A neutral vacant H site in monoclinic C13H9BrN2O2 (P2_1, no. 4) (H-rich) was studied in ML-r²SCAN+rVV10, where its energy of formation equals 1.84 eV.

A neutral vacant O site in orthorhombic Li2SiO4 (Pnma, no. 62) (O-rich) was studied in ML-r²SCAN+U, where its energy of formation equals 1.00 eV.

A neutral Cr vacancy in Bi2CrSbO6 (C2/m) (Cr-rich) was studied in ML-r²SCAN+U, where its energy of formation equals 5.09 eV.

Within ML-DFT-r2SCAN, a neutral S vacancy in Hf4TiS6 (Cmcm) (S-rich) is found to have an energy of formation of 3.92 eV.

Within ML-DFT-r2SCAN, a neutral vacant Se site in orthorhombic FeSc4Se (Pnma, no. 62) (Se-rich) is found to have an energy of formation of 4.67 eV.

Within ML-DFT-r2SCAN, a neutral vacant Zn site in trigonal Zn7Au2V2 (P3m1, no. 156) (Zn-rich) is found to have an energy of formation of 0.65 eV.

A neutral vacant Ni site in monoclinic Mo2NiO7 (P2_1/c, no. 14) (Ni-rich) was studied in ML-DFT-r2SCAN, where its energy of formation equals 5.52 eV.

A neutral vacant Au site in monoclinic Au2ZnF8 (P2_1/c, no. 14) (Au-rich) was studied in ML-DFT-r2SCAN, where its energy of formation equals 5.73 eV.

Within ML-DFT-r2SCAN, a neutral vacant Se site in orthorhombic In2Sc7SiSe4 (Cmmm, no. 65) (Se-rich) is found to have an energy of formation of 4.46 eV.

Within ML-DFT-r2SCAN, a neutral Ni vacancy in Ni2Rh4Sn2B (I4/mmm) (Ni-rich) is found to have an energy of formation of 0.96 eV.

Within ML-DFT-r2SCAN, a neutral vacant Pt site in rhombohedral In3Pt10Mg12 (R3m, no. 160) (Pt-rich) is found to have an energy of formation of 0.29 eV.

A neutral vacant O site in orthorhombic ScBO3 (Pnma, no. 62) (O-rich) was studied in ML-DFT-r2SCAN, where its energy of formation equals 6.47 eV.